Approximate values: calculated results with some random noise added.

Note on In0.5Ga0.5As0.5P0.5/AlAs0.75P0.25 on GaAs(001): ΔEv (first layer relative to the second layer) with approximate HSE06 with spin–orbit coupling is 0.57 eV.
At the approximate HSE06 with spin–orbit coupling level, the ΔEv (first layer relative to the second layer) for the interface of Cd0.375Mg0.625S0.0625Te0.9375 with CdMgTe (Cd fraction 0.125), coherently strained to (001)-oriented CdTe is 0.06 eV.
For the (Sc_Hf–Li_i) defect complex in baddeleyite-type HfO2 (remark: some electrons of Sc_Hf–Li_i(-1) may be the host's own), the acceptor level (0/−) above Ev expected from approximate PBE0 is about 6.0 eV.
If approximate r2SCAN meta-GGA is used for cobalt interstitial migration in YOF (R-3m, rhombohedral, +1 charge state, unpaired electrons: 2) (remark: In r2SCAN the search met a form with two or more host atoms on other elements' sites, 1.6 eV under the path's top), the resulting Em in the (0 0 1) plane is about 1.73 eV.
Approximate HSE06 hybrid DFT | the (Li_Zn–Sn_Ga) defect complex in ZnGaInO4 (P2/m, ordered alloy) | donor level (+/0) below Ec | 2.74 eV
Our approximate HSE06 hybrid DFT estimate of the Eb (neutral defects, positive means attraction) for the (Li_Ga–Sc_Ga) defect complex in wurtzite GaN (P6_3mc) is 0.45 eV.
For hydrogen interstitial migration in TaLiO3 (R3c, rhombohedral, +1 charge state), the upper bound for the barrier height of long-range 3-D migration at the approximate r2SCAN meta-GGA level of theory is about 0.56 eV.
The value we adopt for the approximate HSE06 hybrid DFT Eb (neutral defects, positive means attraction) of the (Be_Si–N_C) defect complex in 4H-SiC is 4.08 eV.
With the approximate HSE06 hybrid DFT functional, the ΔEv (In0.25Ga0.75As relative to GaAs) for the interface between In0.25Ga0.75As and the GaAs(001) substrate works out to about 0.11 eV.
For the P-on-Si substitution with 6 Ti and 1 Si neighbours in the film of the a-Ti0.50Si0.50-on-Si contact (site 13, sample 8), the segregation energy E_seg from the bulk at the approximate r2SCAN (Ansatz, on VASP's structure) level of theory is -1.4 eV.
This section concerns a Σ5(210) grain boundary in Ir with Cl for its roomy atom, whose segregation energy per point defect in approximate r2SCAN (Ansatz, on a learned potential's structure, mesh ang: 24) is about -2.7 eV.
Using approximate r2SCAN (VASP, relaxed), we find that the change in electron Schottky barrier height for Se substituting for Ge in plane 1 at the interface of amorphous Ti0.50(Si,Ge)0.50 on Si0.5Ge0.5 (site 3, with 4 Ti, 2 Ge and 1 Si neighbors, sample 4) is about -0.07 eV.
Estimated electron injection barrier for MoRh3 on InAs(001) (remark: this method failed its lab check) (approximate r2SCAN with HSE06 band edges): 0.01 eV.
Going by approximate r2SCAN meta-GGA, the donor level (+/0) above Ev for the (Ti_Hf–Y_Zr) defect complex in ordered Hf0.5Zr0.5O2 (Pc, ordered alloy) (remark: the host may rearrange around Ti_Hf–Y_Zr(+1)) should be -0.17 eV.
